Rough figures, taken from calculations and perturbed at random

Q: What does approximate HSE06 give for Al at a site normally held by Hf with N substituting for O as its nearest neighbour in ferroelectric orthorhombic HfO2?
A: The E(-1/-2) − E_VBM is 2.57 eV.